Machine-learning estimates for real and hypothetical materials (not simulated directly).

ML-r²SCAN predicts that ScHf2ZrBi4 (P2/m) has an estimated electronic band gap of 0.00 eV.